Surrogate-model predictions

[estimated r2SCAN+rVV10] Pm-3m MgAu(111)/P-6m2 tantalum nitride (11-20): interface separation energy = 2.7 J/m²